Machine-learning estimates, not calculations

| Formula | Method | Remark | W_sep [J/m2] |
|---|---|---|---|
| R-3m PdCoO2(01-12) on P-4m2 InGaP2(100) [zincblende (110)] | ML-r²SCAN+rVV10 | this method failed a lab check: work of separation | 1.16 |
| tetragonal ZrS(001) grown on tetragonal BaTiO3(100) | ML-r²SCAN+rVV10 | this method failed a lab check: work of separation | 0.85 |
| Pd(111) on Ni2Si(100) (Co2Si structure) | ML-r²SCAN+rVV10 | this method has passed no lab check, and failed one on pairs that react | 3.97 |
| cubic PtSn2(111) grown on cubic SrTl(110) | ML-r²SCAN+rVV10 | - | 1.47 |